Nb3SBr7 (P3m1), Te on Br's site by ML-HSE06 (remark: further charges may be stable) -> acceptor ionization energy (0/-) 1.01 eV
monoclinic calcium silver scandium sulfide CaAgScS₃ (P2₁/m), nitrogen-for-sulfur substitution (N(S)) by ML-DD-RSH-CAM (remark: further charges may be stable) -> acceptor ionization energy (0/-) 0.07 eV
maricite-type AgMgVO₄, fluorine-for-oxygen substitution (F(O)) by ML-r2SCAN with HSE06 band edges (remark: further charges may be stable) -> acceptor ionization energy (0/-) 3.62 eV
tetragonal zinc beryllium telluride Zn₃BeTe₄ (I4̄2m), lithium-for-beryllium substitution (Li(Be)) by ML-HSE06 (remark: further charges may be stable) -> acceptor ionization energy (0/-) 0.06 eV
Ga5As3S3 (Pmm2), C on As's site by ML-r2SCAN with HSE06 band edges (remark: further charges may be stable) -> acceptor ionization energy (0/-) 0.07 eV
monoclinic Be₂Ge₂AsP₃ (C2), carbon-for-phosphorus substitution (C(P)) by ML-r2SCAN with HSE06 band edges (remark: further charges may be stable) -> acceptor ionization energy (0/-) 0.04 eV
cubic magnesium zinc oxide Mg₃ZnO₄ (Pm3̄m), chlorine-for-oxygen substitution (Cl(O)) by ML-r2SCAN with HSE06 band edges (remark: further charges may be stable) -> acceptor ionization energy (0/-) 4.42 eV
cubic yttrium copper antimonide Y₃Cu₃Sb₄ (I4̄3d), carbon-for-antimony substitution (C(Sb)) by ML-r2SCAN with HSE06 band edges (remark: further charges may be stable) -> acceptor ionization energy (0/-) 0.06 eV
cubic gallium phosphide GaP (F4̄3m), carbon-for-phosphorus substitution (C(P)) by ML-r2SCAN with HSE06 band edges (remark: further charges may be stable) -> acceptor ionization energy (0/-) 0.04 eV
cubic PtIn₆Ge₂O₉ (Fm3̄m), chromium-for-platinum substitution (Cr(Pt)) by ML-r2SCAN with HSE06 band edges (remark: further charges may be stable) -> acceptor ionization energy (0/-) 1.05 eV
H9C10N3O (P-1), N vacancy by ML-r2SCAN with HSE06 band edges (remark: further charges may be stable) -> acceptor ionization energy (0/-) 2.65 eV
orthorhombic LiCl·H₂O (Cmcm), nitrogen-for-oxygen substitution (N(O)) by ML-DD-RSH-CAM (remark: further charges may be stable) -> acceptor ionization energy (0/-) 5.00 eV
hexagonal Ba₃SbN (P6₃/mmc), carbon-for-antimony substitution (C(Sb)) by ML-HSE06 (remark: further charges may be stable) -> acceptor ionization energy (0/-) 0.92 eV
monoclinic Ag₂Al₂Te₃Se (C2), manganese-for-aluminum substitution (Mn(Al)) by ML-r2SCAN+rVV10 with HSE06 band edges (remark: further charges may be stable) -> acceptor ionization energy (0/-) 0.39 eV
tetragonal zinc beryllium selenide Zn₃BeSe₄ (I4̄2m), iron-for-zinc substitution (Fe(Zn)) by ML-HSE06 (remark: further charges may be stable) -> acceptor ionization energy (0/-) 2.51 eV
Ag2MgSnS4 (Pmn21), N on S's site by ML-HSE06 (remark: further charges may be stable) -> acceptor ionization energy (0/-) 0.80 eV
hexagonal lanthanum copper tin selenide La₃CuSnSe₇ (P6₃), zirconium-for-lanthanum substitution (Zr(La)) by ML-r2SCAN+rVV10 with HSE06 band edges (remark: further charges may be stable) -> acceptor ionization energy (0/-) 1.85 eV
cubic silver vanadium selenide Ag₃VSe₄ (P4̄3m), cadmium-for-silver substitution (Cd(Ag)) by ML-r2SCAN with HSE06 band edges (remark: further charges may be stable) -> acceptor ionization energy (0/-) 1.18 eV
hexagonal strontium calcium phosphide SrCaP₂ (P6̄2m), carbon-for-phosphorus substitution (C(P)) by ML-HSE06 (remark: further charges may be stable) -> acceptor ionization energy (0/-) 1.01 eV
cubic indium phosphide InP (F4̄3m), germanium-for-phosphorus substitution (Ge(P)) by ML-r2SCAN with HSE06 band edges (remark: further charges may be stable) -> acceptor ionization energy (0/-) 0.29 eV
orthorhombic barium copper titanium sulfide BaCu₂TiS₄ (I222), titanium-site vacancy (V(Ti)) by ML-r2SCAN+rVV10 with HSE06 band edges (remark: further charges may be stable) -> acceptor ionization energy (0/-) 0.33 eV
monoclinic cobalt phosphide CoP₂ (P2₁/c), silicon-for-phosphorus substitution (Si(P)) by ML-DD-RSH-CAM (remark: further charges may be stable) -> acceptor ionization energy (0/-) 0.01 eV
monoclinic gold palladium sulfide AuPd₂S₄ (P2/m), phosphorus-for-sulfur substitution (P(S)) by ML-HSE06 (remark: further charges may be stable) -> acceptor ionization energy (0/-) 0.24 eV
trigonal CsPaZnCdS₅ (P3m1), iron-for-zinc substitution (Fe(Zn)) by ML-r2SCAN+rVV10 with HSE06 band edges (remark: further charges may be stable) -> acceptor ionization energy (0/-) 2.11 eV
B3 BeTe, nitrogen-for-tellurium substitution (N(Te)) by ML-r2SCAN with HSE06 band edges (remark: further charges may be stable) -> acceptor ionization energy (0/-) 0.10 eV
orthorhombic CaGeN₂ (Pbca), native nitrogen interstitial (Nᵢ) by ML-r2SCAN with HSE06 band edges (remark: further charges may be stable) -> acceptor ionization energy (0/-) 2.06 eV
half-Heusler YPtSb, carbon-for-antimony substitution (C(Sb)) by ML-HSE06 (remark: further charges may be stable) -> acceptor ionization energy (0/-) 0.00 eV
Rb5Li6B11O22 (C2), Ca on Rb's site by ML-r2SCAN with HSE06 band edges (remark: further charges may be stable) -> acceptor ionization energy (0/-) 6.02 eV
CdZn4I4Se (Imm2), Li on Zn's site by ML-HSE06 (remark: further charges may be stable) -> acceptor ionization energy (0/-) 0.33 eV
tetragonal SiS₂ (P4₂/nmc), silicon-site vacancy (V(Si)) by ML-r2SCAN+rVV10 with HSE06 band edges (remark: further charges may be stable) -> acceptor ionization energy (0/-) 1.16 eV
Ge4Se9 (Pca21), As on Se's site by ML-DD-RSH-CAM (remark: further charges may be stable) -> acceptor ionization energy (0/-) 1.86 eV
cubic Al₄SbP₃ (P4̄3m), cobalt-for-aluminum substitution (Co(Al)) by ML-DD-RSH-CAM (remark: further charges may be stable) -> acceptor ionization energy (0/-) 0.49 eV